Machine-learning estimates, not calculations

According to ML-estimated HSE06, the nearest-neighbour pair of Ta occupying one Mo site and the Ga-on-Mo substitution in 2H-MoS2 has a binding energy (positive if they attract) (Ga_Mo(-2) + Ta_Mo(-1) → Ga_Mo–Ta_Mo(-3)) of -0.84 eV.
At the estimated HSE06 level, the Na_Ga-O_i pair in InGaZnO4 (space group P2/m) (an ordered alloy) shows a pair binding energy (Na_Ga(+1) + O_i(+1) → Na_Ga–O_i(+2)) of 1.26 eV.
According to ML-estimated HSE06, the Ga_W-V_W pair in bulk 2H-WS2 has a pair binding energy (Ga_W(-2) + v_W(-1) → Ga_W–v_W(-3)) of 0.23 eV.
At the ML-estimated HSE06 level, C occupying one O site paired with one Cl atom in place of a host O atom at nearest-neighbour distance in rutile SnO2 (remark: shallow levels aren't counted) shows a +3/0 ionization level above the VBM of 2.21 eV.
At the surrogate HSE06 level, an extra, interstitial Mn atom beside substitutional Ge on the Si sublattice in diamond cubic Si (remark: shallow levels aren't counted) shows a thermodynamic +2/+1 level above the valence band of 0.34 eV.
According to ML-HSE06, P on Al's site next to Re on Al's site in theta-Al2O3 (space group C2/m) has a binding energy (positive if they attract) (P_Al(-2) + Re_Al(-1) → P_Al–Re_Al(-3)) of 0.25 eV.
According to ML-HSE06, Be on Zn's site next to Hf on Zn's site in zinc-blende ZnSe has a binding energy (attraction positive) for Be_Zn(0) + Hf_Zn(+1) → Be_Zn–Hf_Zn(+1) of 0.14 eV.
At the estimated HSE06 level, Cl on As's site next to La on Ga's site in zinc-blende GaAs (remark: shallow levels aren't counted) shows a +2/0 thermodynamic level (from VBM) of 0.9 eV.
According to ML-HSE06, Mo on In's site next to Te on O's site in cubic In2O3 has a complex binding energy, Mo_In(+3) + Te_O(+2) → Mo_In–Te_O(+5) of -1.37 eV.
According to surrogate HSE06, a vacancy on the Sb sublattice immediately neighbouring substitutional Ge on the Ga site in zinc-blende GaSb (space group F-43m) has a binding energy (positive if they attract) (Ge_Ga(+1) + v_Sb(-1) → Ge_Ga–v_Sb(0)) of 0.74 eV.
According to ML-predicted HSE06, the P_Si-C_i complex in α-quartz SiO2 (space group P3221) has a binding energy (positive if they attract) (P_Si(+1) + C_i(+1) → P_Si–C_i(+2)) of -1.01 eV.
According to ML-HSE06, the Al_Ge-Sr_Ge complex in rutile GeO2 (remark: shallow levels aren't counted) has a ε(+1/0) above the valence band maximum of 0.53 eV.
At the surrogate HSE06 level, the +1 state of the Al interstitial in wurtzite ZnO shows an activation energy for migration of 1.09 eV.
At the ML-estimated HSE06 level, interstitial C next to interstitial H in periclase (MgO) (remark: shallow levels aren't counted) shows an energy of the +1/0 transition above the valence band top of 3.75 eV.
According to ML-r2SCAN, Lu migration by the vacancy mechanism in ZrO2 (space group P21/c) (monoclinic, on Zr's site, paired with a vacancy of Zr, charge -5) has a migration barrier of 2.62 eV.
According to ML-predicted HSE06, As(i) carrying total charge +5 in cuprite Cu2O has a migration barrier of 1.29 eV.
According to ML-estimated HSE06, a complex of Be on the Hf site and an extra, interstitial O atom in o-HfO2 (space group Pca21) (remark: shallow levels aren't counted) has a transition level above valence band (0/-2) of 1.86 eV.
According to ML-estimated HSE06, a complex of a single C interstitial and Zn substituting for Zr at nearest-neighbour separation in ZrSiO4 (space group I41/amd) has a binding energy (positive if they attract) (Zn_Zr(-2) + C_i(+4) → Zn_Zr–C_i(+2)) of 4.12 eV.
At the ML-estimated HSE06 level, Al on Si's site next to Zn on C's site in 4H-SiC (remark: shallow levels aren't counted) shows a transition level below conduction band (-2/-3) of 0.31 eV.
At the ML-HSE06 level, a Fe atom occupying a Ga site paired with an extra, interstitial F atom in monoclinic Ga2O3 shows an energy gain upon Fe_Ga(+1) + F_i(0) → Fe_Ga–F_i(+1) of 0.31 eV.
According to ML-HSE06, the nearest-neighbour pair of one Mg atom in place of a host Y atom and the Ga_Y substitutional defect in cubic Y2O3 (space group Ia-3) has a binding energy (positive if they attract) (Ga_Y(0) + Mg_Y(-1) → Ga_Y–Mg_Y(-1)) of 0.21 eV.
At the surrogate HSE06 level, C on B's site next to Y on B's site in h-BN (space group P63/mmc) shows a binding energy (positive if they attract) (C_B(+1) + Y_B(+1) → C_B–Y_B(+2)) of 0.16 eV.
At the ML-predicted HSE06 level, a complex of S at an O site and a Te_O substitution in Hf0.5Zr0.5O2 in hafnia's polar orthorhombic form, with Hf and Zr in alternate (001) planes (remark: shallow levels aren't counted) shows a transition level above valence band (+2/0) of 2.44 eV.
According to ML-predicted HSE06, sodium replacing a cerium atom beside barium in place of one cerium atom in ceria (CeO2) (space group Fm-3m) (remark: shallow levels aren't counted) has a E(-2/-3) − E_VBM of 1.36 eV.